Learned estimates of DFT results for materials that may not exist (not calculations):

We ran ML-r2SCAN+rVV10 on Zn (0001) deposited on Ca-terminated CaTiO3 (010) (orthorhombic perovskite structure) (remark: this method failed a lab check) and found that its work of separation is 0.8 J/m².
When the (10-110) surface of Mg2Co3RuRh (R-3m) is calculated with ML-r2SCAN meta-GGA, the adsorption energy of H by r2SCAN is -0.8 eV.
When ML MoSSe (S side down) in contact with TiSe2 is calculated with ML-r2SCAN+rVV10, the unrelaxed work of separation is 0.3 J/m².
When Cmcm ScGe2(010) on F-43m BeSe(110) is calculated with ML-r2SCAN+rVV10 with HSE06 band edges (remark: this method failed a lab check), the electron barrier is 1.3 eV.